Task: estimate the ML-DFT-r2SCAN result for Am1 B10 Bi3 Ga3 O25 in P43212.
Answer: ion-clamped dielectric constant (r²SCAN) 4.22

Q: What does ML-r2SCAN+rVV10 give for Ir(001) on SrHfO3(001) (remark: this method failed a lab check)?
A: The interface separation energy is 1.99 J/m2.

Q: What does ML-DFT-r2SCAN give for Ir1 Pd6 Y1 in P4/mmm?
A: The modulus of rigidity is 58 GPa.

Task: estimate the ML-r2SCAN+rVV10 result for non-crystalline 45.1TiO2–22Y2O3–32.9WO3 (mol%) (remark: a learned potential made the glass).
Answer: mass density ρm 5.37 g cm⁻³

Q: What does ML-r2SCAN+U give for Ge1 Mg3 O4 in P21/c (remark: without LO-TO splitting)?
A: The highest optical phonon frequency at Γ is 670 1/cm.

Q: What does ML-r2SCAN+rVV10 give for the (110) face of elemental silicon in Fd-3m?
A: The surface energy σ is 1.77 J/m2.

Task: estimate the ML-HSE06 on a learned potential's paths result for O migration by the vacancy mechanism in Sr2SnO4 in I4/mmm (charge: -2, path: the easiest).
Answer: migration energy 0.46 eV

Task: estimate the ML-RPBE result for the (101) face of Bi1 Co1 Cu8 Mg8 Sb1 in Pmma.
Answer: energy of chlorine adsorption with the revised Perdew–Burke–Ernzerhof (RPBE) functional -1.68 eV

Q: What does an ML model of the study of a defect (r2SCAN, against HSE06's band edges) give for Al at an interstitial site (Al_i) in In2 O9 Rh1 V1 Zn2 in Cmcm (remark: further charges may be stable)?
A: The defect formation energy E_f (EF at midgap, most favorable chemical potentials) is 2.89 eV.

Task: estimate the ML-HSE06 + SOC result for In0.25Al0.5Ga0.25N/AlN on GaN(0001) (remark: this method failed a lab check).
Answer: Ev(In0.25Al0.5Ga0.25N) - Ev(AlN) 0.48 eV

Q: What does ML-HSE06 + SOC give for In0.75Ga0.25As/In0.0625Al0.9375As0.4375P0.5625 on GaAs(001) (remark: this method failed a lab check)?
A: The Ec(In0.0625Al0.9375As0.4375P0.5625) - Ec(In0.75Ga0.25As) is 0.49 eV.

Task: estimate the ML-r2SCAN+rVV10 result for monoclinic TaSb2(20-1) on orthorhombic YF3(010) (remark: this method failed a lab check).
Answer: work of separation per unit area 0.33 J/m2